ML estimates for materials that may not exist (not calculations)

ML-DFT (PBEsol) predicts that orthorhombic YRh4Sn2 [Pnma] has a resistivity ρ at 300 K of 69 uOhm cm. ML-DFT (PBEsol) predicts that rhombohedral MnCuBe6 [R-3m] has a resistivity ρ at 300 K of 18.1 uOhm cm. ML-DFT (PBEsol) gives Sc4TiZn7Cu3Ge6 [Imm2] a resistivity ρ at 300 K of 45.5 uOhm cm. ML-DFT (PBEsol) gives tetragonal Ba10Ta4C5N4 [I4/m] a resistivity ρ at 300 K of 118 uOhm cm.